Estimates, from a fitted model

# ML-estimated thermal conductivity κ [W/(m K)]; ML-estimated bulk modulus [GPa]
sodium thallium iodide (NaTlI2) 0.369, 14
NiS3 [Im-3] 7.9, 61
strontium magnesium arsenide (SrMg2As2) 5.8, 49
SbS [Fm-3m] 1.30, 37
Al3K3Si7Se20 0.85, 23
GePbS2 [Pnma] 0.82, 40
Te3Bi2SAg2 0.361, 46
tantalum iron magnesium telluride (TaFe1.053Mg0.117Te3) 1.54, 36
Fe2Mg3Ge3O12 5.9, 160
tantalum tin sulfide (Ta2SnS6) 2.28, 46
Eu2Si2O7 4.99, 130
copper tin bismuth antimonide (CuSnBiSb) 16.1, 55
AlSb0.9As0.1 19.6, 58
Pt5O10P2 11.1, 140
AlSrKH2OCl6 [P2_1/c] 0.71, 20
HoSr4B3O10 1.56, 80
iridium fluoride (IrF4) 3.33, 32
La10S14O 1.49, 76
thulium iridium phosphide (TmIrP) 8.0, 170
O7Pr1.8Sc0.2Si2 1.65, 130
ytterbium magnesium telluride (YbMg2Te2) 1.58, 38
KCl0.2Br0.8 2.81, 16
Al3ZrLi3SeS7 1.25, 43
Co3As2Te6 2.02, 57
Ca0.91Sr0.09F2 5.4, 80
praseodymium silver selenide (PrAgSe2) [P-3m1] 0.97, 56
copper tin phosphide (Cu3SnP7) 3.26, 79
ScI3 1.24, 14
CePSe2O 1.23, 50
gadolinium oxide (GdO6) 1.86, 32
lithium yttrium dysprosium fluoride (Li2YDyF8) [I4_1/a] 4.06, 80
Sb2S6Pt 5.6, 40